{"compound": "K2Pt(110) with a WSi2(001) overlayer", "method": "ML-r²SCAN+rVV10", "remark": "this method failed a lab check", "work of separation [J/m²]": 1.77}
{"compound": "CuSn3Ge12AsSe16", "space_group": "P-1, No. 2", "method": "ML-r²SCAN+rVV10", "remark": "without LO-TO splitting", "highest zone-center phonon [cm⁻¹]": 245}
{"compound": "Al0.875Ga0.125As0.3125P0.6875/Al0.0625Ga0.9375P0.6875Sb0.3125 on a (001) In0.1875Ga0.8125P substrate", "method": "ML-HSE06+SOC", "remark": "this method failed a lab check", "electron barrier from the first layer into the second [eV]": 0.35}
{"compound": "C2/m TaSb2(20-1) on Ia-3 In2O3(110)", "method": "ML-r²SCAN+rVV10 with HSE06 band edges", "remark": "this method failed a lab check", "electron barrier [eV]": -0.26}
{"compound": "a-Si19.1Sr17.8Sc6.5O38.5N18.1", "method": "ML-r2SCAN meta-GGA", "remark": "a learned potential made the glass", "formation energy [eV/atom]": -2.58}
{"compound": "Ga0.6875In0.3125As/Ga0.875In0.125As on a (110) InP substrate", "method": "ML-HSE06+SOC", "remark": "this method failed a lab check", "electron barrier from the first layer into the second [eV]": 0.01}
{"compound": "Co13Ni2", "space_group": "Cmmm", "system": "(110) surface", "method": "ML-BEEF-vdW, on RPBE's structures", "adsorption energy of OH by BEEF-vdW [eV]": -0.54}
{"compound": "As(0001)–BiOI monolayer interface", "method": "ML-r²SCAN+rVV10 with HSE06 band edges", "remark": "this method failed a lab check", "electron barrier [eV]": -0.18}
{"compound": "Be8GeSi2As2Te7", "space_group": "Pmm2, No. 25", "method": "ML-r2SCAN meta-GGA", "bulk modulus [GPa]": 67}
{"compound": "CdTe", "space_group": "P63mc", "system": "interstitial Co", "method": "an ML model of the study of a defect (r²SCAN, against HSE06's band edges)", "remark": "further charges may be stable", "defect's formation energy in mid-gap, under the growth that favours it [eV]": 1.65}
{"compound": "HgIn(01-12) contact on RbBr(100)", "method": "ML-r²SCAN+rVV10 with HSE06 band edges", "remark": "this method failed a lab check", "electron barrier [eV]": 2.19}
{"compound": "amorphous barium-tellurium-selenium (20 at.% Ba, 42 at.% Te and 38 at.% Se)", "method": "ML-r²SCAN+rVV10", "remark": "a learned potential made the glass", "Young's modulus [GPa]": 22.0}
{"compound": "Mg(0001)–ZrS3 monolayer interface", "method": "ML-r²SCAN+rVV10 with HSE06 band edges", "remark": "this method failed a lab check", "electron barrier [eV]": 0.01}
{"compound": "amorphous gallium-germanium-antimony-sulfur (17 at.% Ga, 15 at.% Ge, 33 at.% Sb and 35 at.% S)", "method": "an ML model of a learned potential", "density [g/cm³]": 4.64}
{"compound": "Ge(TeO3)2", "space_group": "P21/c", "system": "Ga on Ge's site", "method": "ML-HSE06 hybrid DFT", "remark": "further charges may be stable", "transition level above valence band (0/-1) [eV]": 0.72}
{"compound": "Sr2FeO4", "space_group": "P4122, No. 91", "method": "ML-HSE06, on the structure from r²SCAN+U", "electronic permittivity": 5.38}
{"compound": "β-AlGaO3/β-Al1.5Ga0.5O3 on β-Ga2O3(010)", "method": "an ML model of a dielectric-dependent hybrid+SOC", "remark": "this method failed a lab check", "electron barrier from the first layer into the second [eV]": 0.38}
{"compound": "Sr4LaMoN4(010) surface", "space_group": "C2/c, No. 15", "method": "an ML model of the study of adsorption in HSE06 (starting from r²SCAN's structures)", "adsorption energy of CO by HSE06 [eV]": -1.42}
{"compound": "Sr2BN2Cl(21-1) surface", "space_group": "P21/m, No. 11", "system": "from the bulk band edges", "method": "ML-HSE06 hybrid DFT", "ionization energy [eV]": 4.47}
{"compound": "amorphous SiO2–HfO2 dielectric stack incorporating an interlayer of ytterbium oxide", "method": "ML-r2SCAN meta-GGA", "remark": "a learned potential made the glass; this method failed a lab check; the HfO2 is largely crystalline", "threshold shift [V]": -0.253}
{"compound": "Al2Be3Te7(102) surface", "space_group": "P21/m, No. 11", "system": "from the bulk band edges", "method": "ML-r2SCAN meta-GGA", "ionization energy [eV]": 5.25}
{"compound": "amorphous Al53Sb41La6 oxynitride with 11% N", "method": "ML-r2SCAN meta-GGA", "remark": "a learned potential made the glass", "formation energy [eV/atom]": -2.37}
{"compound": "BaPdPt2Si2", "space_group": "P-3m1, No. 164", "method": "ML-r2SCAN meta-GGA", "formation energy [eV per atom]": -0.88}
{"compound": "Be4PoTe3", "space_group": "R3m, No. 160", "method": "ML-r²SCAN+rVV10", "bulk modulus [GPa]": 58}
{"compound": "a-Si0.221C0.706N0.074:H (32 at.% H, mass density 2.376 g cm⁻³)", "method": "ML-r²SCAN+rVV10", "remark": "a learned potential made the glass", "formation energy [eV/atom]": 0.13}
{"compound": "amorphous Co90Ta10 oxide", "method": "ML-r2SCAN meta-GGA", "remark": "a learned potential made the glass", "static dielectric constant": 14.5}
{"compound": "Zn3Ga2Sn", "space_group": "C2/m, No. 12", "method": "ML-r2SCAN meta-GGA", "formation energy [eV per atom]": 0.10}
{"compound": "Pt14CuGe", "space_group": "Cmmm, No. 65", "system": "single Cu ↔ Pt site swap, charge: 0", "method": "ML-r2SCAN meta-GGA", "energy to exchange two nearby atoms [eV]": -0.12}
{"compound": "gallium nitride", "space_group": "F-43m, No. 216", "system": "migration of the N vacancy, ion charge: -3, path: the easiest", "method": "ML-HSE06 on a learned potential's paths", "migration barrier [eV]": 2.89}
{"compound": "Nd2MgRu2", "space_group": "P4/mbm, No. 127", "method": "ML-r2SCAN meta-GGA", "formation energy [eV per atom]": -0.12}
{"compound": "In0.3125Al0.6875As0.3125P0.6875/Al0.875In0.125As on a (001) GaAs substrate", "method": "ML-HSE06+SOC", "remark": "this method failed a lab check", "hole barrier from the first layer into the second [eV]": -0.24}
{"compound": "Pb0.5Ca0.5GeO3/Pb0.5Ba0.5TiO3 on a (001) LSAT substrate", "method": "an ML model of a dielectric-dependent hybrid+SOC", "remark": "this method failed a lab check", "hole barrier from the first layer into the second [eV]": -0.24}